Predictions of a model fitted to DFT for materials that may not exist.

## lithium metathiogermanate (P6$_1$, no. 169)
ML-r²SCAN+rVV10 results
remark: without LO-TO splitting
maximum zone-center phonon frequency (no LO-TO splitting): 467 cm^-1

## HfU$_3$Rb$_2$O$_{12}$ (R$\bar{3}$m, no. 166)
ML-r²SCAN+rVV10 results
remark: without LO-TO splitting
maximum zone-center phonon frequency (no LO-TO splitting): 853 cm^-1

## CdMgCa$_2$Br$_4$Cl$_4$ (C2/m, no. 12)
ML-r²SCAN+rVV10 results
remark: without LO-TO splitting
maximum zone-center phonon frequency (no LO-TO splitting): 294 cm^-1

## Ti8Sn2Ir5Ru5 (P4/mmm)
ML-r2SCAN results
remark: without LO-TO splitting
maximum zone-center phonon frequency (no LO-TO splitting): 305 cm^-1

## OsY$_2$B$_6$ (Pbam, no. 55)
ML-r2SCAN results
remark: without LO-TO splitting
maximum zone-center phonon frequency (no LO-TO splitting): 881 cm^-1

## CaBr$_2$Fe$_4$O$_{12}$ (P2$_1$, no. 4)
ML-r2SCAN results
remark: without LO-TO splitting
maximum zone-center phonon frequency (no LO-TO splitting): 785 cm^-1

## Bi$_2$CrLu$_3$Te$_3$S$_7$ (C2, no. 5)
ML-r²SCAN+rVV10 results
remark: without LO-TO splitting
maximum zone-center phonon frequency (no LO-TO splitting): 314 cm^-1

## SnGaAlY$_6$S$_{14}$ (P2$_1$/c, no. 14)
ML-r2SCAN results
remark: without LO-TO splitting
maximum zone-center phonon frequency (no LO-TO splitting): 445 cm^-1

## NaSrP (P63/mmc)
ML-r2SCAN results
remark: without LO-TO splitting
maximum zone-center phonon frequency (no LO-TO splitting): 255 cm^-1

## MnSr$_2$Ge$_2$O$_7$ melilite
ML-PBEsol+U results
remark: without LO-TO splitting
maximum zone-center phonon frequency (no LO-TO splitting): 832 cm^-1

## Nb$_2$Mg$_2$O$_7$ (Cc, no. 9)
ML-r2SCAN results
remark: without LO-TO splitting
maximum zone-center phonon frequency (no LO-TO splitting): 889 cm^-1

## LaBiCu$_2$O$_2$Nb$_2$ (P4mm, no. 99)
ML-r2SCAN results
remark: without LO-TO splitting
maximum zone-center phonon frequency (no LO-TO splitting): 476 cm^-1

## La$_2$P$_3$Co$_2$ (Cmmm, no. 65)
ML-r2SCAN results
remark: without LO-TO splitting
maximum zone-center phonon frequency (no LO-TO splitting): 369 cm^-1

## Ba$_3$Si$_6$O$_{12}$N$_2$ (P$\bar{3}$, no. 147)
ML-r2SCAN results
remark: without LO-TO splitting
maximum zone-center phonon frequency (no LO-TO splitting): 1121 cm^-1

## AgNaPo (P4/nmm, no. 129)
ML-r²SCAN+rVV10 results
remark: without LO-TO splitting
maximum zone-center phonon frequency (no LO-TO splitting): 146 cm^-1

## PbTi$_4$Ge$_6$MoF$_{32}$ (Pm, no. 6)
ML-r²SCAN+U results
remark: without LO-TO splitting
maximum zone-center phonon frequency (no LO-TO splitting): 674 cm^-1

## Sr4Y2HfPdO11 (P-1)
ML-r2SCAN results
remark: without LO-TO splitting
maximum zone-center phonon frequency (no LO-TO splitting): 732 cm^-1

## KNH2SO3 (P-1)
ML-r2SCAN results
remark: without LO-TO splitting
maximum zone-center phonon frequency (no LO-TO splitting): 3552 cm^-1

## Sc$_3$LaSe$_6$ (Ia$\bar{3}$, no. 206)
ML-r2SCAN results
remark: without LO-TO splitting
maximum zone-center phonon frequency (no LO-TO splitting): 269 cm^-1

## YBi2O4I (P4/mmm)
ML-r2SCAN results
remark: without LO-TO splitting
maximum zone-center phonon frequency (no LO-TO splitting): 532 cm^-1

## yttrium sulfofluoride (P4/nmm, no. 129)
ML-r2SCAN results
remark: without LO-TO splitting
maximum zone-center phonon frequency (no LO-TO splitting): 379 cm^-1

## C9H11NO6S (P-1)
ML-r2SCAN results
remark: without LO-TO splitting
maximum zone-center phonon frequency (no LO-TO splitting): 3371 cm^-1

## Ga$_4$CaSrO$_8$ (Imm2, no. 44)
ML-r2SCAN results
remark: without LO-TO splitting
maximum zone-center phonon frequency (no LO-TO splitting): 798 cm^-1

## SrMg2SeS2 (P21)
ML-PBE0 results
remark: without LO-TO splitting
maximum zone-center phonon frequency (no LO-TO splitting): 379 cm^-1